Approximate values from a learned model for possibly hypothetical materials (not first-principles results)

At the ML-hybrid DFT (HSE06) level, Fe₆Zn₅ [Pcca, No. 54] shows an estimated band gap of 0.00 eV.
According to ML-evGW0, Mg₂Sn₂N₃Sb [C2, No. 5] has an estimated band gap of 1.05 eV.
According to ML-hybrid DFT (HSE06), KIn(CO3)2 [R-3] has an estimated band gap of 5.40 eV.
At the ML-hybrid DFT (HSE06) level, SrCaPa2Nb2O12 [P21] shows an estimated band gap of 4.73 eV.
At the ML-HSE06+D3 level, RbAg2TaTe4 [I-42m] shows an estimated band gap of 1.40 eV.
According to ML-G0W0 with spin-orbit coupling, Bi₂Ge₂S₇ [Fd-3m, No. 227] has an estimated band gap of 1.06 eV.
At the ML-hybrid DFT (HSE06) level, RbAlSn₅ [P3₁21, No. 152] shows an estimated band gap of 0.71 eV.
According to ML-hybrid DFT (HSE06), FeWS₄Cl [P4/nmm, No. 129] has an estimated band gap of 0.77 eV.